| compound | space group | case | functional | result |
|---|---|---|---|---|
| triclinic BiNdCaBaO₆ | No. 2 | - | ML-r²SCAN | static dielectric constant 22 |
| orthorhombic molybdenum monoboride (MoB) | No. 63 | (010) surface plane | ML-RPBE | adsorption energy of S by RPBE -1.8 eV |
| trigonal WTiZnSr₃O₉ | No. 156 | - | ML-HSE | static dielectric constant 47 |
| orthorhombic ScY₃Li₄Ge₃ | No. 63 | (010) surface plane | ML-r²SCAN | work function 2.7 eV |